Surrogate-model predictions

estimated HSE gives B_Si–Re_Si in sinoite (disilicon dinitride oxide) (remark: shallow levels aren't counted) a transition level above valence band (+2/+1) of 0.99 eV.
ML-estimated HSE gives Cu_Al–H_i in corundum (aluminum(III) oxide) (remark: shallow levels aren't counted) a transition level above valence band (+1/0) of 1.08 eV.
ML-predicted HSE gives Si_N–K_i in beta-trisilicon tetranitride (remark: shallow levels aren't counted) a transition level above valence band (0/-2) of 5.13 eV.
ML-predicted HSE gives a vacancy of Si next to interstitial Na in diamond cubic Si in Fd-3m (remark: shallow levels aren't counted) a transition level above valence band (-1/-2) of 1 eV.